Estimated by a model fitted to DFT

At the ML-estimated HSE06 level, the Ta_C substitutional defect adjacent to a single S atom replacing C in 4H-SiC [P63mc] shows an energy gain upon S_C(+1) + Ta_C(0) → S_C–Ta_C(+1) of 0.83 eV. At the ML-estimated HSE06 level, selenium at a tellurium site beside a Na_Cd substitution in zinc-blende CdTe shows a binding energy (attraction positive) for Na_Cd(-1) + Se_Te(0) → Na_Cd–Se_Te(-1) of 0.29 eV. At the ML-estimated HSE06 hybrid DFT level, a pair made of a native Ga interstitial and a vanadium interstitial in β-gallium oxide [C2/m] (remark: shallow levels aren't counted) shows a (+/-) charge transition level below the CBM of 0.05 eV. At the ML-estimated HSE06 level, the Be_Sn-Zn_Sn pair in rutile SnO2 (remark: shallow levels aren't counted) shows an energy of the -2/-3 transition below the conduction band bottom of 0.61 eV.